{"compound": "BaTcO4Br", "space_group": "C2/m", "method": "ML-DFT (r2SCAN)", "total (electronic + ionic) dielectric constant": 7.1}
{"compound": "non-crystalline Al0.69Ba0.15Sr0.12Ca0.04O0.834N0.341", "method": "ML-r²SCAN+rVV10", "remark": "a learned potential made the glass", "mass density [g/cm³]": 3.77}
{"compound": "CuTi2BSe2", "space_group": "P3m1", "method": "ML-DFT (r2SCAN)", "estimated bandgap energy [eV]": 0.00}
{"compound": "As4SiSnZn2", "space_group": "#82", "system": "Ce_Zn", "method": "ML-DD-RSH-CAM", "remark": "further charges may be stable", "(0/-) level relative to the valence band maximum [eV]": 1.50}
{"compound": "non-crystalline Si0.82Al0.18O1.366N0.363", "method": "ML-DFT (r2SCAN)", "remark": "a learned potential made the glass", "estimated E_gap (incl. tail states) [eV]": 4.05}
{"compound": "In2AgSn2Ge2Bi3Te14", "space_group": "R3", "method": "ML-r²SCAN+rVV10, without spin-orbit coupling, over all directions", "average electron effective mass [m_e]": 0.38}
{"compound": "SrPtS2", "space_group": "Cmcm", "system": "(150) surface", "method": "ML-DFT (r2SCAN)", "VBM depth below vacuum [eV]": 4.32}
{"compound": "Be2GaLiS4", "space_group": "#121", "method": "ML-DFT (r2SCAN)", "isotopically pure average lattice thermal conductivity at room temperature (r2SCAN, BTE) [W/(m·K)]": 27.1}